Estimates, from a fitted model

Columns: ML-estimated Young's modulus E [GPa]; ML-estimated atomic volume [Å³/atom]
Pb₈FeMn₂Sr₈ | 46.9 32.4
Ta7Lu6 | 113 22.8
Fe₃Na₂As₃ | 69 17.73
SnMgS₃ | 76 21.1
Hf₀.₀₄Zr₀.₉₆N₀.₉₈ (space group Fm-3m) | 386 12.04
AuZr | 165 19.63
InZr₄TiN₄ | 267 13.67
Zn₂InMn | 93 16.65